Machine-learning estimates, not calculations

Compound  Functional  Remark  Work of separation [J/m²]
Hf2Te(100) (C2/m) grown on ScSe(100) (Fm-3m)  ML-predicted r2SCAN+rVV10  -  1.13
P-3m1 SnSe2(0001) on P63/mmc MoSe2(0001)  ML-predicted r2SCAN+rVV10  -  0.27
Ca2SnO4(010) (Pbam) grown on CaMg2N2(0001) (P-3m1)  ML-predicted r2SCAN+rVV10  -  1.59
I4/mcm W5Si3(110) on Pnnm FeP2(010)  ML-predicted r2SCAN+rVV10  this method failed a lab check: work of separation  3.23